# Properties predicted by machine learning for materials that may not exist

Calculations on amorphous TiHfNb (atomic ratio Ti:Hf:Nb = 68:18:14) with ML-r²SCAN (remark: a learned potential made the glass; the modulus is about 15% above a fully relaxed glass's) yield a Young's modulus of 84 GPa.
Calculations on glassy In<sub>0.13</sub>As<sub>0.34</sub>Se<sub>0.41</sub>S<sub>0.12</sub> with ML-r2SCAN+rVV10 (remark: a learned potential made the glass) yield a Young's modulus of 22.1 GPa.
With ML-r²SCAN, we obtain for amorphous TiCoB (atomic ratio Ti:Co:B = 65:27:8) (remark: a learned potential made the glass; the modulus is about 15% above a fully relaxed glass's) a Young's modulus of 113 GPa.
Calculations on amorphous Al77Ta23 at 2.377 g/cm³ with ML-r2SCAN+rVV10 (remark: a learned potential made the glass) yield a Young's modulus of 136 GPa.
Calculations on amorphous NiTe (atomic ratio Ni:Te = 58:42) with ML-r²SCAN (remark: a learned potential made the glass; the modulus is about 15% above a fully relaxed glass's) yield a Young's modulus of 43.6 GPa.
Calculations on amorphous La–Si–Al–O–N (23 at.% La, 14.7 at.% Si, 2 at.% Al, 47.7 at.% O and 12.7 at.% N) with ML-r2SCAN+rVV10 (remark: a learned potential made the glass) yield a Young's modulus of 86 GPa.
Calculations on amorphous Mg<sub>24.4</sub>Si<sub>10.3</sub>Ga<sub>8.1</sub>O<sub>57.2</sub> with ML-r2SCAN+rVV10 (remark: a learned potential made the glass) yield a Young's modulus of 110 GPa.
Calculations on amorphous P51La24Hf25 oxide with ML-r2SCAN+rVV10 (remark: a learned potential made the glass) yield a Young's modulus of 68 GPa.
With ML-r2SCAN+rVV10, we obtain for glassy Ti<sub>0.77</sub>Al<sub>0.23</sub>O<sub>1.885</sub> (remark: a learned potential made the glass) a Young's modulus of 133 GPa.
With ML-r2SCAN+rVV10, we obtain for amorphous Ta40In28Al26Sn6 oxide (remark: a learned potential made the glass) a Young's modulus of 112 GPa.
Calculations on amorphous C:H (41 at.% C and 59 at.% H, 1.526 g/cm3) with ML-r2SCAN+rVV10 (remark: a learned potential made the glass) yield a Young's modulus of 48.5 GPa.
Calculations on amorphous In<sub>13.2</sub>Si<sub>8.1</sub>Hf<sub>7.1</sub>W<sub>5.4</sub>O<sub>66.3</sub> with ML-r2SCAN+rVV10 (remark: a learned potential made the glass) yield a Young's modulus of 85 GPa.
With ML-r2SCAN+rVV10, we obtain for amorphous GeSbTeS (atomic ratio Ge:Sb:Te:S = 20:29:22:29) (remark: a learned potential made the glass) a Young's modulus of 24.2 GPa.
With ML-r2SCAN+rVV10, we obtain for amorphous Si–Al–Y–O–N (26.8 at.% Si, 11.4 at.% Al, 2.4 at.% Y, 29.7 at.% O and 29.7 at.% N) (remark: a learned potential made the glass) a Young's modulus of 168 GPa.
Calculations on amorphous Sn<sub>22.5</sub>Zn<sub>13</sub>In<sub>2.7</sub>O<sub>61.9</sub> with ML-r2SCAN+rVV10 (remark: a learned potential made the glass) yield a Young's modulus of 119 GPa.
Calculations on amorphous SnP (atomic ratio Sn:P = 91:9) with ML-r2SCAN+rVV10 (remark: a learned potential made the glass) yield a Young's modulus of 45.6 GPa.